Estimated by a model fitted to DFT

At the surrogate r²SCAN+rVV10 level, a CsCl-type NdZn(111)/zinc-blende aluminum antimonide (111)B stack (remark: this method failed a lab check: work of separation) shows a separation work of 2.1 J m⁻².

At the surrogate r²SCAN+rVV10 level, a cubic zirconium carbide (100)/cubic lithium sulfide (111) stack (remark: this method failed a lab check: work of separation) shows a separation work of 0.85 J m⁻².